Source of all values: a machine-learned model estimating the named method's output, not calculations or measurements. Some random noise has been added.

In the case of a complex of interstitial B and Mg on the Ga site in GaSb-I, the binding energy Eb for neutral pair from neutral constituents (energy cost of separating the pair) from estimated HSE06 is 0.7 eV.
Note on a layer of Ru(0001) on a substrate of SiO2(101) (α-cristobalite structure) with Cl at an areal density of 13.5 nm^-2 sandwiched between them (remark: not checked against measurements): relaxed work of adhesion with estimated r2SCAN is 0.1 J m-2.
With exchange and correlation described by estimated r2SCAN, the interfacial work of separation (both surfaces relaxed, impurity retained by the one that binds it more strongly) for the TiAl(101)-on-HfO2(111) (baddeleyite structure) interface carrying Mn at an areal density of 11.3 nm^-2 (remark: not checked against measurements) is 1.60 J m-2.
Modelling the TiN(001)/HfO2(111) (baddeleyite structure) junction incorporating H at 2.1 atoms per nm² (remark: this method failed a lab check: a work of adhesion's change between two substrates) with estimated r²SCAN+rVV10, one finds that the work of adhesion (energy per area to part the interface into relaxed surfaces, leaving the impurity where the energy is lower) is 0.85 J m-2.
In the estimated r2SCAN description of an interface holding a sheet density of 1.3e15 N atoms per cm² between Ag(111) and Mo5Si3(101) (W5Si3 type) (remark: not checked against measurements), the work of separation (relaxed separated slabs minus the joined interface, per unit area, with the impurity on its preferred side) is 0.1 J m-2.
For a layer of Sb(0001) on a substrate of LaPO4(010) (monazite type) with S at a dose of 1.2e15 cm^-2 sandwiched between them (remark: this method failed a lab check: a work of adhesion's change between two substrates), the estimated r²SCAN+rVV10 work of separation (relaxed, with the impurity staying on whichever surface gives the lower energy) is 0.33 J m-2.
The short answer is that the estimated HSE06 binding energy of the complex for neutral pair from neutral constituents (positive = bound) for Na at an interstitial site neighboring a La-on-Si substitution in 4H-carborundum is 2.79 eV.
For reference, the estimated HSE06 binding energy (positive if they attract) (between neutral defects) for a pair made of Pd substituting for Si and an interstitial Zr atom in zinc-blende SiGe (an ordered alloy) is 2.26 eV.
The entry for a pair made of cobalt on the tungsten site and the vanadium interstitial in tungstenite (WS₂) (P6₃/mmc, No. 194) records the estimated HSE06 binding energy (positive if they attract) (between neutral defects) as about 3.19 eV.
When a nearest-neighbor Ca(Al)–V(Al) pair in zinc blende AlAs is treated with estimated HSE06, the binding energy (positive if they attract) (between neutral defects) is 1.23 eV.
Going by estimated HSE06, the binding energy (positive if they attract) (between neutral defects) for an arsenic dopant on a silicon site paired with a cobalt dopant on a silicon site in zinc-blende Si0.5Ge0.5 (chemically ordered alloy) should be about 1.9 eV.
The entry for Mn on Si's site next to O on Si's site in zinc-blende SiGe (F-43m, an ordered alloy) records the estimated HSE06 E_b (isolated defects minus complex) for neutral defects as 1.4 eV.
